Estimates for ideal, clean interfaces

surrogate r2SCAN+rVV10 predicts that Ag(001) bonded to Ti-terminated Ti₂AlC(0001) (211 MAX structure) (remark: this method has passed no lab check, and failed one on pairs that react) has a work of separation of 3.4 J/m².

surrogate r2SCAN+rVV10 predicts that Ti(0001) on O-ended PdCoO2(0001) (delafossite structure) (remark: this method has passed no lab check, and failed one on pairs that react) has a work of separation of 6.9 J/m².

surrogate r2SCAN+rVV10 predicts that GaPO₄(10-10) deposited on Fe₂O₃(01-12) has a work of separation of 0.8 J/m².

surrogate r2SCAN+rVV10 gives ScS(100) deposited on LaRh(010) a work of separation of 0.8 J/m².

surrogate r2SCAN+rVV10 predicts that Fm-3m Au(110) on R-3m RbSmS2(0001) (remark: this method failed a lab check: work of separation) has a work of separation of 0.4 J/m².

surrogate r2SCAN+rVV10 predicts that Ir(001) on SiC(11−20) (4H structure) (remark: this method failed its lab check) has a work of separation of 4.2 J/m².

surrogate r2SCAN+rVV10 gives Sr₃BiN(100) deposited on CuCl(100) a work of separation of 1.3 J/m².

surrogate r2SCAN+rVV10 gives NdB₆(111) deposited on InP(110) (remark: this method failed a lab check: work of separation) a work of separation of 0.9 J/m².

surrogate r2SCAN+rVV10 gives MnIr(110) deposited on ZnV₂O₆(001) (remark: this method failed a lab check: work of separation) a work of separation of 1.7 J/m².

surrogate r2SCAN+rVV10 gives Tm(0001) deposited on RbHoSe₂(10-14) (remark: this method failed a lab check: work of separation) a work of separation of 1.4 J/m².

surrogate r2SCAN+rVV10 gives Pd₂₀Te₇(11-20) deposited on NdPt₂(100) a work of separation of 2.8 J/m².

surrogate r2SCAN+rVV10 gives Pnma PtSi(101) on R-3m Sb2Te2Se(0001) (remark: this method failed a lab check: work of separation) a work of separation of 0.8 J/m².

surrogate r2SCAN+rVV10 gives Ni₃S₂(10-11) deposited on MoSe₂(0001) (remark: this method failed a lab check: work of separation) a work of separation of 0.5 J/m².

surrogate r2SCAN+rVV10 predicts that Co₂Si(001) deposited on Sr₂PdO₃(001) (remark: this method failed a lab check: work of separation) has a work of separation of 1.6 J/m².

surrogate r2SCAN+rVV10 predicts that Fddd TiSi2(001) on Fd-3m HfMo2(111) has a work of separation of 4.7 J/m².

surrogate r2SCAN+rVV10 gives Ag(111) deposited on ZrB₁₂(111) a work of separation of 2.5 J/m².

surrogate r2SCAN+rVV10 gives Hf₂Te(001) deposited on Pd₂Ge(11-21) a work of separation of 1.8 J/m².

surrogate r2SCAN+rVV10 predicts that Cr₅B₃(001) deposited on Bi₂GeO₅(110) (remark: this method failed a lab check: work of separation) has a work of separation of 2.8 J/m².

surrogate r2SCAN+rVV10 gives FePt(101) deposited on AgInSe₂(110) (remark: this method failed a lab check: work of separation) a work of separation of 1.5 J/m².

surrogate r2SCAN+rVV10 predicts that NiAl(110) deposited on Ti₆Ge₅(011) has a work of separation of 2.9 J/m².

surrogate r2SCAN+rVV10 predicts that Ho₂O₂Se(01-11) deposited on TiO₂(100) (P4₂/mnm) has a work of separation of 0.8 J/m².

surrogate r2SCAN+rVV10 predicts that Pm(0001) deposited on Ta₂GaC(0001) has a work of separation of 3.4 J/m².

surrogate r2SCAN+rVV10 predicts that Ta₅Si₃(101) deposited on fcc Co(111) has a work of separation of 4.1 J/m².

surrogate r2SCAN+rVV10 predicts that Dy(0001) deposited on InSiTe₃(0001) (remark: this method failed a lab check: work of separation) has a work of separation of 1.9 J/m².

surrogate r2SCAN+rVV10 predicts that PdTe₂(0001) deposited on SiO₂(001) (I-42d) (remark: this method failed a lab check: work of separation) has a work of separation of 0.6 J/m².

surrogate r2SCAN+rVV10 predicts that Ba₂ZnN₂(001) deposited on SrS₂(001) has a work of separation of 0.7 J/m².

surrogate r2SCAN+rVV10 predicts that Ba₂In₂O₅(100) deposited on SrIn₂P₂(10-10) has a work of separation of 1 J/m².

surrogate r2SCAN+rVV10 gives Zr₂Ni(101) deposited on NiSi₂(111) a work of separation of 4.1 J/m².

surrogate r2SCAN+rVV10 gives Rb₂TeCl₆(110) deposited on SrZrN₂(10-14) a work of separation of 0.8 J/m².

surrogate r2SCAN+rVV10 gives Bi(0001) deposited on CaO₂(001) (remark: this method failed a lab check: work of separation) a work of separation of 0.4 J/m².

surrogate r2SCAN+rVV10 gives Ca₂SnO₄(010) deposited on ilmenite-type CaSnO₃(0001) a work of separation of 1.2 J/m².

surrogate r2SCAN+rVV10 gives Ta(110) bonded to CdF₂(110) (fluorite structure) (remark: this method failed a lab check: a work of adhesion's change between two substrates) a work of separation of 2.7 J/m².